{"formula": "Pb2ZrTiO6(100) [I4mm] [perovskite (110)] on Ba3P14(010) [P21/c], coincidence cell 2", "xc": "ML-r2SCAN+rVV10", "interface dipole potential [eV]": -0.33}
{"formula": "triclinic C15H13MnNO5", "sg": "P-1", "xc": "ML-r2SCAN+rVV10 shifted to the HSE06 gap", "ideal solar cell efficiency for a 0.5 μm thick absorber with direct absorption only [%]": 3.8}
{"formula": "orthorhombic CuYMgTe3", "sg": "Cmcm", "xc": "ML-HSE", "predicted direct band gap [eV]": 1.41}
{"formula": "orthorhombic LaMgYSe4", "sg": "Imma", "xc": "ML-r2SCAN+rVV10", "vibrational free energy F_vib at T = 600 K [meV atom⁻¹]": -186}
{"formula": "monoclinic CoNi2F6", "sg": "C2/m", "xc": "ML-r2SCAN+U shifted to the HSE06 gap", "static index of refraction (electronic only)": 1.554}
{"formula": "Pt3Ag2Sb", "sg": "Cmcm", "xc": "ML-r²SCAN", "predicted Eg^SOC [eV]": 0.00}
{"formula": "cubic Y2GeO4", "sg": "Fd-3m", "xc": "ML-r2SCAN+rVV10", "vibrational free energy F_vib at T = 200 K [meV atom⁻¹]": 42.3}
{"formula": "RhTe/c-BN(110) interface", "xc": "ML-r2SCAN with HSE06 band edges", "remark": "this method failed a lab check", "barrier height ΦBp [eV]": 3.25}
{"formula": "monoclinic Bi4La2S9", "sg": "C2", "xc": "ML-r2SCAN+rVV10 shifted to the HSE06 gap", "Δn(λ → ∞)": 0.108}
{"formula": "rhombohedral TiSrSi3O9", "sg": "R3m", "xc": "ML-r2SCAN+U", "vibrational free energy F_vib at T = 600 K [meV atom⁻¹]": -4}
{"formula": "orthorhombic PtRuZr", "sg": "Pnma", "xc": "ML-r²SCAN", "maximum plasma frequency [eV]": 3.62}
{"formula": "hexagonal RuTmGe", "sg": "P-62m", "xc": "ML-r²SCAN", "ωp,min [eV]": 1.17}
{"formula": "trigonal MnLaSbO6", "sg": "P312", "xc": "ML-r2SCAN+U", "predicted Eg^SOC [eV]": 2.99}
{"formula": "Hf4Zr4Bi3P3", "sg": "P63/mmc", "xc": "ML-r²SCAN", "average phonon frequency ⟨ω⟩ [cm-1]": 168}
{"formula": "hexagonal Bi3Nb4S", "sg": "P-6m2", "xc": "ML-r²SCAN", "density of states at the Fermi energy [per eV per atom]": 0.526}
{"formula": "trigonal barium tetrafluoroborate", "sg": "P-3m1", "xc": "ML-r2SCAN and r2SCAN+rVV10", "highest longitudinal-optic (LO) polar mode frequency [cm-1]": 1214}